According to ML-HSE, LaHfTaO₆ (#2) has a formation energy of -3.45 eV/atom.